At the ML-r2SCAN+U level, LaCoSO6 (P-31c, no. 163) shows a vibrational free energy (298 K) of 64 meV/atom.
At the ML-r2SCAN level, YK2O4 (Fddd) shows a vibrational free energy (298 K) of 5 meV/atom.
At the ML-r2SCAN level, Cu4Pt7Ga6 (Im-3m, no. 229) shows a vibrational free energy (298 K) of -40 meV/atom.
According to ML-r2SCAN, Ba3MgF8 (I4/mmm, no. 139) has a vibrational free energy (298 K) of -8 meV/atom.
According to ML-r2SCAN, Sr4PdPt3O12 (P4mm) has a vibrational free energy (298 K) of 25 meV/atom.
At the ML-r2SCAN+U level, BaCa2FeSi2O9 (C2, no. 5) shows a vibrational free energy (298 K) of 46 meV/atom.
At the ML-r2SCAN level, Y2In4FeN7 (I-42d, no. 122) shows a vibrational free energy (298 K) of 28 meV/atom.
According to ML-r2SCAN, Ca2La2ZnSn2O10 (I4/m, no. 87) has a vibrational free energy (298 K) of 24 meV/atom.
According to ML-r2SCAN, NpNiIO6 (P312, no. 149) has a vibrational free energy (298 K) of 31 meV/atom.
According to ML-r2SCAN+U, Sr3MgTi4Cr8O24 (Cm, no. 8) has a vibrational free energy (298 K) of 50 meV/atom.
At the ML-r2SCAN level, Li3Sb (Pmmn) shows a vibrational free energy (298 K) of 1 meV/atom.
At the ML-r2SCAN+rVV10 level, Cs2HfGeSe4 (Fddd) shows a vibrational free energy (298 K) of -67 meV/atom.
According to ML-r2SCAN, Mn3Fe2Al3 (P63/mcm) has a vibrational free energy (298 K) of 7 meV/atom.
According to ML-r2SCAN, AlAg3B2Te6 (P-1, no. 2) has a vibrational free energy (298 K) of -39 meV/atom.
According to ML-r2SCAN, CdBe4Se4S (Imm2, no. 44) has a vibrational free energy (298 K) of 18 meV/atom.
At the ML-r2SCAN level, Ba2Sn2AsP3 (Fmm2) shows a vibrational free energy (298 K) of -37 meV/atom.